Formula & Space group & System & Functional & Remark & Result \\
\hline
Al2CS & P-4m2 & interstitial H, in the growth that favours it most & ML-r2SCAN with HSE06 band edges & further charges may be stable & formation energy with Fermi level in mid gap 0.21 eV \\
IrN₂ & P2₁/c & point defect Pᵢ & an ML model of the study of a defect (r2SCAN, against HSE06's band edges) & further charges may be stable & defect's formation energy in mid-gap, under the growth that favours it 8.50 eV \\
MoFeSn & F4̄3m & point defect Sᵢ, under the most favorable growth conditions for the defect & ML-r2SCAN with HSE06 band edges & further charges may be stable & formation energy with Fermi level in mid gap 2.84 eV \\
MgZnSe2 & R3m & N on Se's site, in the growth that favours it most & ML-r2SCAN+rVV10 with HSE06 band edges & further charges may be stable & formation energy with Fermi level in mid gap 1.55 eV \\
α-Li₂O & - & point defect Er(Li), under the most favorable growth conditions for the defect & ML-r2SCAN with HSE06 band edges & further charges may be stable & formation energy with Fermi level in mid gap 1.81 eV \\
WSi2N4 & R-3m & S on N's site & an ML model of the study of a defect (r2SCAN+rVV10, against HSE06's band edges) & further charges may be stable & defect's formation energy in mid-gap, under the growth that favours it 2.45 eV \\
BaLaAlTiO₆ & P4mm & point defect Naᵢ & an ML model of the study of a defect (r2SCAN, against HSE06's band edges) & further charges may be stable & defect's formation energy in mid-gap, under the growth that favours it 2.97 eV \\
Mg₂P₂Se₆ & R3̄ & point defect O(Se), under the most favorable growth conditions for the defect & ML-r2SCAN+rVV10 with HSE06 band edges & further charges may be stable & formation energy with Fermi level in mid gap 1.02 eV \\